Approximate values from a learned model for real and hypothetical materials (not calculations)

[ML-r2SCAN] La3Pd4Si4 (#71), paired Si-on-Pd and Pd-on-Si antisites, charge: 0: energy cost of swapping two nearby atoms = 0.5 eV
[ML-r2SCAN+rVV10] HfTi2O (#65), paired Hf-on-Ti and Ti-on-Hf antisites, charge: 0: energy cost of swapping two nearby atoms = 0.7 eV